Machine-learning estimates, not calculations

Formula & Functional & Remark & Result \\
\hline
film of ZrGe₂(010) on LaMg₂(100) & ML-estimated r²SCAN+rVV10 & - & separation work 2.69 J/m^2 \\
film of Mo(110) on TiH₂(112) & ML-estimated r²SCAN+rVV10 & - & separation work 3.18 J/m^2 \\
R-3m SmSI(0001) on R-3m Ge4As2Te7(0001) & ML-estimated r²SCAN+rVV10 & - & separation work 0.19 J/m^2 \\
film of SrPd₂(111) on TiSi₂(010) [Fddd] & ML-estimated r²SCAN+rVV10 & - & separation work 2.38 J/m^2 \\
Os(0001) on CoSi2(110) (fluorite structure) & ML-estimated r²SCAN+rVV10 & this method has passed no lab check, and failed one on pairs that react & ideal work of separation (W_sep) 4.51 J/m^2 \\
film of Zn₃P₂(100) on KMgF₃(100) & ML-estimated r²SCAN+rVV10 & - & separation work 0.49 J/m^2 \\
B-terminated aluminium diboride-type ZrB₂(0001)–Au(001) interface & ML-estimated r²SCAN+rVV10 & this method has passed no lab check, and failed one on pairs that react & ideal work of separation (W_sep) 3.06 J/m^2 \\
film of HgCdTe₂(001) [zincblende (100)] on SrMg₂Bi₂(101̄1) & ML-estimated r²SCAN+rVV10 & - & separation work 0.55 J/m^2 \\